A fitted model's guesses for materials that may not exist.

With ML-hybrid DFT (HSE06), we obtain for an interstitial H atom in tetragonal AgIn2PSe2 [I-4m2] (remark: further charges may be stable) a (0/+) charge transition level above the VBM of 0.88 eV.

Calculations on orthorhombic MgSiAsP [I2_12_12_1] with ML-r2SCAN+rVV10 yield an isotopically pure average lattice thermal conductivity at room temperature (r2SCAN, BTE) of 17.9 W/(m·K).

With ML-r2SCAN+rVV10, we obtain for amorphous Ge30Sb4S53Se13 (remark: a learned potential made the glass) a mass density of 3.10 g cm⁻³.

With ML-r2SCAN+rVV10 with HSE06 band edges, we obtain for Bi2Te3(0001) covered by Cu2GeTe3(121) (remark: this method failed a lab check) an Ec − EF at the interface of -0.64 eV.

Calculations on rhombohedral ScAu3Al7 [R-3c] with ML-DFT (r2SCAN) yield a free-carrier plasma frequency of 3.47 eV.

Calculations on tetragonal Ta2Mn2Zn2O9 [P4_2/mnm] (at 300 K) with ML-r2SCAN+U yield a κ_lat without phonon-isotope scattering of 3.5 W/(m·K).

With ML-DFT (r2SCAN), we obtain for Mn16Ni47C [I4/mmm] an estimated energy band gap of 0.00 eV.

Calculations on amorphous Al0.5Mg0.5O0.91N0.23 on 4H-SiC with ML-r2SCAN with hybrid band edges (remark: a learned potential made the glass; this method failed a lab check) yield a band offset CBM(insulator) − CBM(semiconductor) of 0.17 eV.

Calculations on La2IrNi3Fe4 [P-4m2] with ML-DFT (r2SCAN) yield a free-carrier plasma frequency of 2.62 eV.

Calculations on an interstitial H atom in orthorhombic KAuSe [Cmcm] with ML-r2SCAN+rVV10 with HSE06 band edges (remark: further charges may be stable) yield a (-/0) charge transition level above the VBM of 1.40 eV.

Calculations on an interstitial H atom in rhombohedral CdAlPS [R3m] with an ML model of the study of a defect (r2SCAN, against HSE06's band edges) (remark: further charges may be stable) yield a formation energy of the defect with the Fermi level at mid-gap, under growth conditions that favour it of 1.65 eV.

Calculations on SrHBr(001)/Sr2Ta2O7(010) with ML-r2SCAN+rVV10 with HSE06 band edges yield a band offset VBM(film) − VBM(substrate) of 0.75 eV.

With ML-DFT (r2SCAN), we obtain for tetragonal Ti5RuIr4(1 1 1) surface [P4/mmm] a surface formation energy of 2.23 J/m^2.

Calculations on VCoSi on GaAs(110) with ML-DFT (r2SCAN) yield an interface energy of 1.81 J/m^2.

Calculations on monoclinic Ag2Bi2PdO6 [C2/m] with ML-DFT (r2SCAN) yield an estimated energy band gap of 0.60 eV.

Calculations on cubic AlSc5O8 [F-43m] with ML-r2SCANh yield an estimated energy band gap of 0.92 eV.

With ML-DFT (r2SCAN), we obtain for orthorhombic Co4O5(1 3 0) surface [Cmcm] an ionization energy of 4.72 eV.

Calculations on the Zn0.8125Mg0.1875Te–InAs0.4375P0.5625 heterointerface on InAs(110) with ML-HSE06 + spin-orbit coupling (remark: this method failed a lab check) yield a band offset CBM(second layer) − CBM(first layer) of -1.45 eV.

With ML-DFT (r2SCAN), we obtain for monoclinic NaSr5GeSe5(1 0 0) surface [Pm] (from the bulk band edges) an ionization energy of 3.87 eV.

With ML-DFT (r2SCAN), we obtain for BaZn2V2O8 [P-3] an average electron effective mass of 8.0 mₑ.

Calculations on UTiF7 [P21] with ML-r2SCAN+U and HSE06 yield an optical dielectric constant of 2.52.

With ML-HSE06 + spin-orbit coupling, we obtain for the Zn0.8125Mg0.1875Se–In0.25Al0.75As0.9375P0.0625 heterointerface on InP(001) (remark: this method failed a lab check) a band offset CBM(second layer) − CBM(first layer) of 0.26 eV.

Calculations on tetragonal Nb3AgMo3S8 [P-4] with ML-DFT (r2SCAN) yield an estimated energy band gap of 0.30 eV.

With ML-DFT (r2SCAN), we obtain for the (112) surface of V3C4 [Immm] a surface formation energy of 1.73 J/m^2.

Calculations on tetragonal Ti2SnO6 [I4_1/amd] with ML-r2SCAN+U (remark: without LO-TO splitting) yield a highest Γ-point phonon frequency of 813 cm⁻¹.

With ML-r2SCAN with HSE06 band edges, we obtain for PtCoO2 on O-terminated diamond(001) (remark: this method failed a lab check) an Ec − EF at the interface of 3.08 eV.

Calculations on an interstitial In atom in tetragonal NiHg2AlSe4 [I-4] with an ML model of the study of a defect (r2SCAN, against HSE06's band edges) (remark: further charges may be stable) yield a formation energy of the defect with the Fermi level at mid-gap, under growth conditions that favour it of 1.54 eV.

With ML-DFT (r2SCAN), we obtain for CsLa3V3Te10 [P63/mmc] an intrinsic resistivity at 300 K of 196 μΩ cm.

Calculations on P63/mmc Hf(0001) on P42/mnm SnO2(100), fit 2 with ML-r2SCAN+rVV10 with HSE06 band edges (remark: this method failed a lab check) yield an Ec − EF at the interface of -0.65 eV.

Calculations on a substitutional Si impurity at the Sb site in trigonal SrSb2O6 [P-31m] with ML-hybrid DFT (HSE06) (remark: further charges may be stable) yield a (-/0) charge transition level above the VBM of 1.67 eV.

Calculations on the La0.5Y0.5Al0.25Sc0.75O3–KTa0.75Nb0.25O3 heterointerface on Sr0.5Pb0.5TiO3(001) with an ML model of a dielectric-dependent hybrid + spin-orbit coupling (remark: this method failed a lab check) yield a band offset CBM(second layer) − CBM(first layer) of -3.08 eV.

With ML-r2SCAN+rVV10, we obtain for CuPd(110) on Sn-ended Zr2SnC(0001) (remark: this method failed a lab check) a work of separation of 3.16 J/m^2.